# Output of a DFT surrogate for possibly hypothetical materials (not first-principles results)

Q: What does ML-r²SCAN+rVV10 give for a-Ga0.48In0.36Zn0.16O1.42 (remark: a learned potential made the glass)?
A: The formation energy relative to the pure elements is -1.86 eV per atom.

Q: What does ML-r²SCAN+rVV10 give for a-Si0.68Y0.2B0.12OxNy (N/(N+O) = 0.15) (remark: a learned potential made the glass)?
A: The formation energy relative to the pure elements is -2.77 eV per atom.

Q: What does ML-r²SCAN+rVV10 give for amorphous Al60Nb40 oxide (remark: a learned potential made the glass)?
A: The formation energy relative to the pure elements is -3.04 eV per atom.

Q: What does ML-r²SCAN+rVV10 give for a-Al0.59La0.41O1.5 (remark: a learned potential made the glass)?
A: The formation energy relative to the pure elements is -3.47 eV per atom.

Task: estimate the ML-r²SCAN+rVV10 result for amorphous Zr79Si10Y8Pb3 oxide (remark: a learned potential made the glass).
Answer: formation energy relative to the pure elements -3.57 eV per atom

Task: estimate the ML-r²SCAN+rVV10 result for amorphous Zn42Sn21In20Ga17 oxide (remark: a learned potential made the glass).
Answer: formation energy relative to the pure elements -1.74 eV per atom

Q: What does ML-r²SCAN+rVV10 give for a-Si–N–H (45 at.% Si, 22 at.% N and 33 at.% H, 2.651 g/cm3) (remark: a learned potential made the glass)?
A: The formation energy relative to the pure elements is -0.23 eV per atom.

Q: What does ML-r2SCAN give for a-P19Si75Ta6 (remark: a learned potential made the glass)?
A: The formation energy relative to the pure elements is 0.15 eV per atom.